Surrogate-model predictions for possibly hypothetical materials.

When AlBa6N5 (space group P-1, No. 2) is calculated with ML-r2SCAN (remark: without LO-TO splitting), the highest optical phonon frequency at Γ is 642 1/cm.

We ran ML-r2SCAN on BaSF (space group Cmce) (remark: without LO-TO splitting) and found that its highest optical phonon frequency at Γ is 455 1/cm.

We ran ML-r2SCAN on RbZnF3 (space group Pm-3m) (remark: without LO-TO splitting) and found that its highest optical phonon frequency at Γ is 382 1/cm.

We ran ML-r2SCAN on AlLaO11Sr6Zr (space group R3, No. 146) (remark: without LO-TO splitting) and found that its highest optical phonon frequency at Γ is 662 1/cm.

We ran ML-r2SCANh on Y8Sc7MoO24 (space group P-1) (remark: without LO-TO splitting) and found that its highest optical phonon frequency at Γ is 681 1/cm.

When BeHg3S4 (space group Pmn21, No. 31) is calculated with ML-r2SCAN+rVV10 (remark: without LO-TO splitting), the highest optical phonon frequency at Γ is 502 1/cm.

When F6Li2Sn (space group P321, No. 150) is calculated with ML-r2SCAN (remark: without LO-TO splitting), the highest optical phonon frequency at Γ is 605 1/cm.

When F2H3O4 (space group Pmn21, No. 31) is calculated with ML-PBEsol+U (remark: without LO-TO splitting), the highest optical phonon frequency at Γ is 3183 1/cm.

We ran ML-r2SCAN on HgLi2O15Sc2Si5 (space group P21/c, No. 14) (remark: without LO-TO splitting) and found that its highest optical phonon frequency at Γ is 1138 1/cm.

We ran ML-r2SCAN+rVV10 on RbGaSe3 (space group Cc) (remark: without LO-TO splitting) and found that its highest optical phonon frequency at Γ is 303 1/cm.

When V3TaO10 (space group P4/n) is calculated with ML-r2SCAN+rVV10 (remark: without LO-TO splitting), the highest optical phonon frequency at Γ is 1029 1/cm.

When Li2MoS4 (space group Pnma, No. 62) is calculated with ML-r2SCAN+rVV10 (remark: without LO-TO splitting), the highest optical phonon frequency at Γ is 527 1/cm.

When H3LiO6Ru2 (space group C2/m, No. 12) is calculated with ML-PBEsol+U (remark: without LO-TO splitting), the highest optical phonon frequency at Γ is 2737 1/cm.

When O6SrV2 (space group Pnma, No. 62) is calculated with ML-HSE06 (remark: without LO-TO splitting), the highest optical phonon frequency at Γ is 1020 1/cm.

When As5La6P (space group C2/m, No. 12) is calculated with ML-r2SCAN (remark: without LO-TO splitting), the highest optical phonon frequency at Γ is 200 1/cm.

We ran ML-r2SCAN on HgMg5N6Nb2O2 (space group Pm, No. 6) (remark: without LO-TO splitting) and found that its highest optical phonon frequency at Γ is 789 1/cm.

When CeCu38Pt34 (space group P-62c, No. 190) is calculated with ML-r2SCAN (remark: without LO-TO splitting), the highest optical phonon frequency at Γ is 258 1/cm.

When F6In2Si (space group P63mc, No. 186) is calculated with ML-r2SCAN (remark: without LO-TO splitting), the highest optical phonon frequency at Γ is 733 1/cm.

We ran ML-r2SCAN on PdHf2O6 (space group C2/m) (remark: without LO-TO splitting) and found that its highest optical phonon frequency at Γ is 729 1/cm.

When ScCr2AgS4O (space group Fdd2) is calculated with ML-r2SCAN (remark: without LO-TO splitting), the highest optical phonon frequency at Γ is 527 1/cm.

We ran ML-r2SCAN on InPt2Zr2 (space group P42/mnm, No. 136) (remark: without LO-TO splitting) and found that its highest optical phonon frequency at Γ is 211 1/cm.

We ran ML-r2SCAN on B2Ba2MgS6 (space group C2/m, No. 12) (remark: without LO-TO splitting) and found that its highest optical phonon frequency at Γ is 826 1/cm.

When Ag2MgSiTe4 (space group I-4, No. 82) is calculated with ML-r2SCAN (remark: without LO-TO splitting), the highest optical phonon frequency at Γ is 337 1/cm.

When BaCdO3Pd (space group P-1, No. 2) is calculated with ML-r2SCAN+rVV10 (remark: without LO-TO splitting), the highest optical phonon frequency at Γ is 612 1/cm.

When ZrVN (space group P4/nmm) is calculated with ML-r2SCAN (remark: without LO-TO splitting), the highest optical phonon frequency at Γ is 579 1/cm.

When Al2Se8Si2Sr (space group P-3, No. 147) is calculated with ML-r2SCAN (remark: without LO-TO splitting), the highest optical phonon frequency at Γ is 520 1/cm.

We ran ML-r2SCAN on CdCu4FeGa2S8 (space group I-42m, No. 121) (remark: without LO-TO splitting) and found that its highest optical phonon frequency at Γ is 359 1/cm.

When F19MgO5V6 (space group P1, No. 1) is calculated with ML-r2SCAN+U+rVV10 (remark: without LO-TO splitting), the highest optical phonon frequency at Γ is 1039 1/cm.

When BaInSn2 (space group Cmcm, No. 63) is calculated with ML-r2SCAN (remark: without LO-TO splitting), the highest optical phonon frequency at Γ is 162 1/cm.

We ran ML-r2SCAN+rVV10 on EuSb4Ta3Te8VY2 (space group P-6m2, No. 187) (remark: without LO-TO splitting) and found that its highest optical phonon frequency at Γ is 220 1/cm.

When Ga16S31Sr8 (space group P1, No. 1) is calculated with ML-r2SCAN (remark: without LO-TO splitting), the highest optical phonon frequency at Γ is 429 1/cm.

When O5Pb2Ti (space group Pbam, No. 55) is calculated with ML-r2SCAN (remark: without LO-TO splitting), the highest optical phonon frequency at Γ is 705 1/cm.